At the ML-r2SCAN level, Nb3Au deposited on CdZnTe2(001) shows an interfacial energy of 0.82 J/m2.
At the ML-r²SCAN with HSE06 band edges level, Ca5Ge3 on AlN(0001) (remark: this method failed a lab check) shows an Ec − EF at the interface of 2.04 eV.